elpasolite Cs2NaCeBr6 by ML-HSE06 hybrid DFT -> estimated smallest direct gap 4.46 eV
C12H12MgCl2N6 (P-1) by ML-r2SCAN+rVV10 -> stiffness matrix element C66 7.3 GPa
Hf3Mn2Ru (No. 123) by ML-r2SCAN meta-GGA -> stiffness matrix element C44 74.0 GPa
La2Ni4BiP3 (No. 129) by ML-r2SCAN meta-GGA -> bandwidth of hyperbolic dispersion 0.000 eV